These calculated values have been blurred a little, so none is exact.

In the approximate HSE06 description of Al on Ga's site next to N on O's site in InGaZnO4 (P2/m, an ordered alloy), the E_b (neutral pair from neutral constituents, positive = bound) is -0.2 eV.
The entry for Zn_Al-V_N in wurtzite aluminum nitride (P63mc, hexagonal) records the approximate HSE06 E_b (neutral pair from neutral constituents, positive = bound) as 4.67 eV.
The predicted E_b (neutral pair from neutral constituents, positive = bound) for Ga_Zn-V_O in B4 zinc oxide, using approximate HSE06, is about -0.37 eV.
With exchange and correlation described by approximate HSE06, the E_b (neutral pair from neutral constituents, positive = bound) for Nb_Ti-V_O in rutile titanium dioxide (remark: sensitive to the host's soft mode) is -0.34 eV.
The short answer is that the approximate HSE06 E_b (neutral pair from neutral constituents, positive = bound) for N_As-H_i in cubic gallium arsenide is 1.78 eV.
The value we adopt for the approximate HSE06 E_b (neutral pair from neutral constituents, positive = bound) of Si_Hf-Cu_i in monoclinic hafnium oxide is about 1.7 eV.
Modelling F_O-Hf_Al in theta-alumina (C2/m, monoclinic) with approximate HSE06, one finds that the E_b (neutral pair from neutral constituents, positive = bound) is 1.7 eV.
According to approximate HSE06, the E_b (neutral pair from neutral constituents, positive = bound) for S_N-N_i in wurtzite aluminum nitride equals 3.1 eV.
Note on V_Si-H_i in 3C-silicon carbide (remark: v_Si–H_i can rearrange into a lower defect; v_Si can rearrange into a lower defect): E_b (neutral pair from neutral constituents, positive = bound) with approximate HSE06 is about 4.54 eV.
Within the approximate HSE06 approximation, the E_b (neutral pair from neutral constituents, positive = bound) for Al_Ga-F_i in IGZO (P2/m, monoclinic, ordered alloy) (remark: Al_Ga–F_i can rearrange into a lower defect; F_i can rearrange into a lower defect) takes the value about 0.2 eV.
Using approximate HSE06, we find that the E_b (neutral pair from neutral constituents, positive = bound) for B_Si-Na_i in α-quartz silica (P3221, trigonal) is 7.3 eV.
